Properties predicted by machine learning for materials that may not exist (not simulated directly):

Task: estimate the ML model of the study of a defect (r2SCAN+rVV10, against HSE06's band edges) result for arsenic replacing germanium (AsGe) in MgGeSb2 (I-42d) (remark: further charges may be stable).
Answer: formation energy of the defect with the Fermi level at mid-gap, under growth conditions that favour it 1.26 eV

Q: What does ML-r2SCAN with HSE06 band edges give for a native gold interstitial (Au_i) in K3AuO2 (P42/mnm) (growth conditions giving the lowest defect formation energy) (remark: further charges may be stable)?
A: The ΔHf (EF = E_VBM + Eg/2) is 2.15 eV.

Q: What does ML-r2SCAN with HSE06 band edges give for bromine replacing tellurium (BrTe) in CoGeTe (Pbca) (growth conditions giving the lowest defect formation energy) (remark: further charges may be stable)?
A: The ΔHf (EF = E_VBM + Eg/2) is 1.15 eV.

Q: What does ML-r2SCAN+rVV10 with HSE06 band edges give for chlorine replacing selenium (ClSe) in La3CuSnSe7 (P63) (growth conditions giving the lowest defect formation energy) (remark: further charges may be stable)?
A: The ΔHf (EF = E_VBM + Eg/2) is 0.92 eV.

Task: estimate the ML-r2SCAN+rVV10 with HSE06 band edges result for Li on Cd's site in Cu2CdSiTe4 (I-42m) (in the growth that favours it most) (remark: further charges may be stable).
Answer: ΔHf (EF = E_VBM + Eg/2) -0.11 eV

Q: What does an ML model of the study of a defect (r2SCAN, against HSE06's band edges) give for platinum in an interstitial position (Pt_i) in TiO2 (Pbca) (remark: further charges may be stable)?
A: The formation energy of the defect with the Fermi level at mid-gap, under growth conditions that favour it is 1.63 eV.

Task: estimate the ML-r2SCAN with HSE06 band edges result for Ca on K's site in K3AuGe4 (Pmmn) (in the growth that favours it most) (remark: further charges may be stable).
Answer: ΔHf (EF = E_VBM + Eg/2) 0.51 eV

Task: estimate the ML model of the study of a defect (r2SCAN+rVV10, against HSE06's band edges) result for fluorine replacing tellurium (FTe) in ordered Sn0.125Ge0.875Te (R3m) (remark: further charges may be stable).
Answer: formation energy of the defect with the Fermi level at mid-gap, under growth conditions that favour it 1.61 eV